Machine-learned estimates follow: all values approximate what the named method would give, and none is a calculation or measurement. Some random noise has been added.

Estimated HSE06 puts the pairwise binding energy for an interstitial Zr atom and substitutional P on the O site on neighbouring sites in SiO2 (P3221) (remark: all defects neutral) at about 5.5 eV.
Estimated HSE06 pairing energy (isolated neutral defects minus neutral pair, positive if bound) for the B interstitial and one Sc atom in an interstitial position on neighbouring sites in InGaAs2: 1.4 eV.
The binding energy (neutral pair relative to its separate neutral parts, positive if bound) obtained with estimated HSE06 for the nearest-neighbour pair of a single Sb atom replacing O and the W interstitial in zircon, ZrSiO4 is about 4.0 eV.
Next is a single Sn atom replacing Ga and one Si atom in place of a host O atom on neighbouring sites in Ga2O3 (C2/m), where estimated HSE06 puts the pairing energy (isolated neutral defects minus neutral pair, positive if bound) at 0.8 eV.
In the case of a complex of the Mo_i defect and the O interstitial at nearest-neighbour separation in rutile SnO2, the pair binding energy (neutral charge states, negative if unbound) from estimated HSE06 is 3.4 eV.
Note on Al2O3 (R-3c) containing Zn at an interstitial site and substitutional Se on the O site as nearest neighbours: defect binding energy (pair and separate parts all uncharged, positive means bound) with estimated HSE06 is about 0.01 eV.
Our estimated HSE06 estimate of the binding energy (separated minus paired, all defects neutral) for substitutional Ni on the Si site and a single Sr atom replacing Si in adjacent positions in the 3C-SiC lattice is about 0.8 eV.
The estimated HSE06 functional places the neutral complex binding energy for a pair of adjacent defects in zinc-blende ZnS comprising interstitial Ru and Ta at an interstitial site at 2.9 eV.
What does estimated HSE06 give for the pair binding energy (energy of the isolated neutral defects minus that of the neutral pair) of S on the C sublattice next to Ag occupying one Si site in 4H-SiC? about 3.96 eV.
Estimated HSE06 puts the defect-pair binding energy (all species neutral, positive for attraction) for one W atom in an interstitial position paired with one Cl atom in place of a host C atom at nearest-neighbour distance in 4H-SiC at 1.81 eV.
Method: estimated HSE06; property: defect binding energy (pair and separate parts all uncharged, positive means bound); structure: Ti occupying one Si site adjacent to an extra O atom between lattice sites in 3C-SiC; value: 1.5 eV.
Estimated HSE06 pairwise binding energy for Si at a site normally held by Al immediately neighbouring Mn at a site normally held by Al in AlN (remark: all defects neutral): about 0.7 eV.
For a system consisting of the nearest-neighbour pair of the vanadium-on-Ge substitution and an extra Al atom between lattice sites in GeO2 (P3121), the estimated HSE06 binding energy (drop in energy from two distant neutral defects to one neutral pair) is 1.41 eV.
For Zn substituting for Si as a nearest neighbour of the V_N defect in Si2N2O, the neutral binding energy (referenced to the two isolated neutral defects, positive if pairing is favoured) expected from estimated HSE06 is about 4.1 eV.
The estimated HSE06 prediction for the binding energy (cost of moving the two defects far apart, all species neutral) of Se substituting for S in the first coordination shell of a vacancy on the Zn sublattice in zinc-blende ZnS is 0.5 eV.
